Formula	Functional	Closest atomic contact across the interface [Å]
Ag(111) on CaSO4(010)	ML-r2SCAN+rVV10	2.6
IrO2(110) on hexagonal C(0001)	ML-r2SCAN+rVV10	2.6